Surrogate-model predictions

* Fm-3m YB12(111) on R-3 ZnTiO3(0001): estimated r²SCAN+rVV10 (remark: this method failed a lab check: work of separation) work of separation W$_{sep}$ 1.34 J/m²
* Ba(110)/RuO$_{2}$(110) (rutile structure) stack: estimated r²SCAN+rVV10 (remark: this method has passed no lab check, and failed one on pairs that react) work of separation W$_{sep}$ 3.15 J/m²
* film of cubic Rb$_{2}$TeCl$_{6}$(111) on rhombohedral NiCl$_{2}$(0001): estimated r²SCAN+rVV10 work of separation W$_{sep}$ 0.23 J/m²
* film of cubic V$_{3}$Sb(110) on pyrite-type PdAs$_{2}$(110): estimated r²SCAN+rVV10 work of separation W$_{sep}$ 4.19 J/m²